# Predictions of a model fitted to DFT for real and hypothetical materials (not first-principles results)

Within ML-r2SCAN meta-GGA, Ba2GaTaO6 [#225] is found to have a predicted band-gap energy of 4.45 eV.
Cr4Ga4Fe4IrRu3 [#25] was studied in ML-r2SCAN meta-GGA, where its predicted band-gap energy equals 0.00 eV.